* RhAuIn4 [No. 123]: ML-r2SCAN (remark: without LO-TO splitting) highest-frequency Γ mode without LO–TO splitting 164 1/cm
* La4Y8Ir3Se3S6 [No. 6]: ML-r2SCAN+rVV10 heat of formation -1.92 eV per atom
* Fm-3m Au(110) on P42/mnm SnO2(100): ML-r2SCAN+rVV10 with HSE06 band edges (remark: this method failed a lab check) n-type SBH -0.20 eV
* Ti3V4C7 [No. 146], Ti and V on each other's sites, charge: 0: ML-r2SCAN total energy change on exchanging the positions of two nearby atoms -0.12 eV